ML-RPBE predicts that the (111) orthorhombic Cu4SbPtSe3 surface (Fdd2, #43) has a RPBE Ead(CO) of -1.01 eV.